ML estimates.

ML-DFT (r2SCAN) gives a (011)-oriented Mg1 Ni1 Sr1 surface in Immm an electron work function of 2.43 eV. ML-DFT (LDA) predicts that the (100) surface of Y2ZrGa10Cu6Si5 in Pmmm has an electron work function of 4.55 eV. ML-DFT (r2SCAN) gives the (101) surface of Y3Ta6As2Se in P2/m an electron work function of 3.50 eV. ML-DFT (r2SCAN) gives a (001)-oriented La1 Pd3 Si2 surface in Imma an electron work function of 2.98 eV.